Estimates, from a fitted model

# ML-estimated band gap [eV]
Mg4As3 1.74
Li1.98Ag0.02O (lithium silver oxide) 5.37
Al0.9In0.1N (aluminum indium nitride) 4.96
InSb2ClO4 2.79
Li4.61Cr0.39TeO6 2.87
BaLa2Ti3Se10 (barium lanthanum titanium selenide) 0.44
Yb1.4Cr0.6MgS4 1.69
C2SeSb2 1.53
NaPdFeF6 (sodium palladium iron fluoride) 2.47
Sc5P3O3 1.10
MnSb0.4Bi1.6O4 2.20
AlP0.44Sb0.56 1.77
Ag6PBrO5 2.08
Al0.14Ga0.86P (aluminum gallium phosphide) 2.29
Ba3Hf2Se7 (barium hafnium selenide) (P21/c) 1.05
Cs9MnAs5O16 3.27
Sr2MgB2PtO8 2.78
Ba3Ga2O5Br2 4.41
ZnAg2GeSe4 1.61
K0.95Tl0.05Tb2Ag3Se5 1.68
Eu0.98Pr0.02RhO3 (Cmcm) 1.42
TcPbBr2Cl4 1.82
La2ZrGe3Se8 1.01
Na2MnS2 (sodium manganese sulfide) 2.65